## rhombohedral Sc₄InN₂ [R-3m, #166]
ML-r2SCAN results
maximum Drude plasma frequency: 3.81 eV

## tetragonal AlPd₃ [P4/mmm, #123]
ML-r2SCAN results
maximum Drude plasma frequency: 5.38 eV

## monoclinic MnPtAsO₆ [C2/c, #15]
ML-r2SCAN+U results
maximum Drude plasma frequency: 0.58 eV

## PuGeSb2 [R-3m]
ML-r2SCAN+rVV10 results
maximum Drude plasma frequency: 3.07 eV